Learned estimates of DFT results for known or invented materials (not calculations).

* In7GaSb8 (space group F-43m), Ga and In on each other's sites, charge: 0: ML-r2SCAN+rVV10 formation energy of a pair of neighbouring anti-site defects -0.1 eV
* Mo₂C/O-terminated diamond(110) metal-semiconductor junction: ML-r²SCAN specific interface energy γi 0.4 J m⁻²